Surrogate-model predictions

When fcc Pt(111) on tetragonal Pd4Se(110) is calculated with ML-estimated r2SCAN+rVV10, the ideal work of separation is 3.5 J m⁻².